Estimates for ideal, clean interfaces

When orthorhombic Nb3B4(001) on a hexagonal Nb3Se4(10-10) substrate is calculated with surrogate r2SCAN+rVV10, the interfacial work of separation is 2.3 J/m^2. When orthorhombic titanium monosilicide (001) on a triclinic Te3SeO8(001) substrate is calculated with surrogate r2SCAN+rVV10 (remark: this method failed a lab check: work of separation), the interfacial work of separation is 1.1 J/m^2. When P4/mmm FePd(101) on Cmcm YGe(010) is calculated with surrogate r2SCAN+rVV10, the interfacial work of separation is 2.8 J/m^2. We ran surrogate r2SCAN+rVV10 on tetragonal titanium diantimonide (110) on a tetragonal Hf3Si2(110) substrate and found that its interfacial work of separation is 3 J/m^2. We ran surrogate r2SCAN+rVV10 on TiN(001) on IrSi(011) (MnP structure) (remark: this method has passed no lab check, and failed one on pairs that react) and found that its interfacial work of separation is 2.1 J/m^2. We ran surrogate r2SCAN+rVV10 on cubic TaIr3(100) on a cubic tin telluride (111) substrate (remark: this method failed a lab check: work of separation) and found that its interfacial work of separation is 2.2 J/m^2. We ran surrogate r2SCAN+rVV10 on tetragonal ditungsten boride (211) on a fcc gold(100) substrate and found that its interfacial work of separation is 3.3 J/m^2. We ran surrogate r2SCAN+rVV10 on P-6m2 LiPd(10-11) on R-3c Ni3C(01-12) and found that its interfacial work of separation is 2.9 J/m^2. When tetragonal VNi3(001) on a cubic lead telluride (100) substrate is calculated with surrogate r2SCAN+rVV10 (remark: this method failed a lab check: work of separation), the interfacial work of separation is 2.1 J/m^2. When Pm-3m Ti3AlN(100) on I41/amd Sn(100) is calculated with surrogate r2SCAN+rVV10, the interfacial work of separation is 2.2 J/m^2. When cubic PtSn2(111) on a cubic LaRh2(111) substrate is calculated with surrogate r2SCAN+rVV10, the interfacial work of separation is 2.2 J/m^2. We ran surrogate r2SCAN+rVV10 on monoclinic molybdenum dioxide (10-1) on a zinc-blende zinc telluride (110) substrate (remark: this method failed a lab check: work of separation) and found that its interfacial work of separation is 0.3 J/m^2. We ran surrogate r2SCAN+rVV10 on F-43m ZnS(110) on R-3m BaTiF6(11-20) and found that its interfacial work of separation is 0.2 J/m^2. When perovskite lanthanum lutetium oxide (001) on an antifluorite potassium telluride (110) substrate is calculated with surrogate r2SCAN+rVV10, the interfacial work of separation is 0.8 J/m^2. When P63/mmc PtSb(10-10) on R-3m Pt2Te3(0001) is calculated with surrogate r2SCAN+rVV10, the interfacial work of separation is 0.4 J/m^2. When tetragonal titanium aluminide (001) on an orthorhombic AuSn4(010) substrate is calculated with surrogate r2SCAN+rVV10, the interfacial work of separation is 3.5 J/m^2.